Task: estimate the ML-r²SCAN result for intermetallic RhIn3 in P42/mnm.
Answer: bulk resistivity at room temperature 69 uOhm cm

Q: What does ML-r²SCAN give for LiSnBr3 (lithium tin bromide) in R3c?
A: The electronic contribution to the dielectric constant from r2SCAN is 4.15.

Task: estimate the ML-r²SCAN result for tungsten containing dissolved technetium at 500 kelvin.
Answer: ΔG_seg (bulk → GB) -0.65 eV

Task: estimate the ML-r²SCAN+rVV10 with HSE06 band edges result for WS2(0001) (P63/mmc) grown on CuGaTe2(110) (I-42d).
Answer: Ev(film) - Ev(substrate) -0.41 eV

Task: estimate the ML-r²SCAN result for amorphous SiO2/HfO2 with a mixed-oxide dipole layer (50% Po, 50% Nb) (remark: a learned potential made the glass; this method failed a lab check; the HfO2 is largely crystalline).
Answer: threshold voltage shift -0.790 V

Q: What does ML-r²SCAN with HSE06 band edges give for a LaS contact on α-Ga2O3(0001) (remark: this method failed a lab check)?
A: The n-SBH is 0.32 eV.

Task: estimate the ML-r²SCAN result for Fe3Ni2Ti in Cmmm.
Answer: Drude plasma frequency 4.25 eV

Q: What does ML-r²SCAN give for intermetallic Mg2Fe in I4/mmm (remark: without LO-TO splitting)?
A: The highest-frequency Γ mode without LO–TO splitting is 320 1/cm.